According to ML-r²SCAN, PdPb2 deposited on AlGaN2(0001) has an interface energy of 1.53 J/m². At the ML-r²SCAN level, ScAs deposited on 4H-SiC(000-1) shows an interface energy of 2.15 J/m². According to ML-r²SCAN, TiRu on Cd2SeTe(110) has an interface energy of 0.98 J/m². According to ML-r²SCAN, TaNi3 deposited on Si(111), with segregated Te has an interface energy of 0.48 J/m².